Machine-learning estimates, not calculations

Calculations on the Cl_Si-Na_i complex in 4H-SiC with ML-estimated HSE06 yield a binding energy evaluated at mid-gap of 0.28 eV.